Properties predicted by machine learning for known or invented materials (not calculations).

We ran ML-r2SCAN+rVV10 on a-(B₂O₃)₀.₄₈₄(SiO₂)₀.₃₆₁(Al₂O₃)₀.₁₀₇(P₂O₅)₀.₀₄₉ (remark: a learned potential made the glass) and found that its density is 2.1 g/cm³.

When amorphous W62Nb25Lu13 oxide is calculated with ML-r2SCAN+rVV10 (remark: a learned potential made the glass), the density is 5.3 g/cm³.

We ran ML-r2SCAN+rVV10 on amorphous Y80Fe20 oxynitride with 43% N (remark: a learned potential made the glass) and found that its density is 5.1 g/cm³.

We ran ML-r2SCAN+rVV10 on a-(Y₂O₃)₀.₄₁₈(HfO₂)₀.₄₈₂(SiO₂)₀.₀₉₉ (remark: a learned potential made the glass) and found that its density is 6.5 g/cm³.

When amorphous Hf66Si18Fe9La7 oxide is calculated with ML-r2SCAN+rVV10 (remark: a learned potential made the glass), the density is 7.6 g/cm³.

When a-(HfO₂)₀.₆₀₅(La₂O₃)₀.₁₆₃(TiO₂)₀.₁₈₆(SiO₂)₀.₀₄₇ is calculated with ML-r2SCAN+rVV10 (remark: a learned potential made the glass), the density is 7.4 g/cm³.

When a-(Al₂O₃)₀.₆₆₇(WO₃)₀.₃₃₃ is calculated with ML-r2SCAN+rVV10 (remark: a learned potential made the glass), the density is 4.3 g/cm³.

We ran ML-r²SCAN on Fe₄₅Co₂₃Ni₁₈B₁₄ metallic glass (remark: a learned potential made the glass) and found that its density is 7.9 g/cm³.

We ran ML-r2SCAN+rVV10 on amorphous Sb65W22Sn13 oxide (remark: a learned potential made the glass) and found that its density is 6.0 g/cm³.

When amorphous Lu74Zn26 oxide is calculated with ML-r2SCAN+rVV10 (remark: a learned potential made the glass), the density is 8.6 g/cm³.

We ran ML-r2SCAN+rVV10 on a-Ge₈P₂₅Te₃₈Se₂₉ (remark: a learned potential made the glass) and found that its density is 4.6 g/cm³.

When a-(Al₂O₃)₀.₃₈₃(HfO₂)₀.₃₆₉(SrO)₀.₂₁₃(Ta₂O₅)₀.₀₃₅ is calculated with ML-r2SCAN+rVV10 (remark: a learned potential made the glass), the density is 5.5 g/cm³.

We ran ML-r2SCAN+rVV10 on amorphous In7Ge8Te85 (remark: a learned potential made the glass) and found that its density is 5.7 g/cm³.

We ran ML-r²SCAN on a-Ta₇₀N₃₀ (at.%) (remark: a learned potential made the glass) and found that its density is 15.0 g/cm³.

When a-Al₀.₇₈B₀.₂₂O₁.₀₃₆N₀.₃₀₉ is calculated with ML-r2SCAN+rVV10 (remark: a learned potential made the glass), the density is 2.9 g/cm³.

When a-(SiO₂)₀.₅₂₂(Al₂O₃)₀.₂₄₂(HfO₂)₀.₂₃₆ is calculated with ML-r2SCAN+rVV10 (remark: a learned potential made the glass), the density is 4.0 g/cm³.